Neural-network predictions for possibly hypothetical materials (not calculations):

Compound; Method; Remark; n-type SBH [eV]
monolayer Bi2Se3 on ZrC(100); ML-r2SCAN+rVV10 with HSE06 band edges; this method failed a lab check; -0.85
ML MoSSe (S side down) on a niobium nitride (100) electrode; ML-r2SCAN+rVV10 with HSE06 band edges; this method failed a lab check; 0.31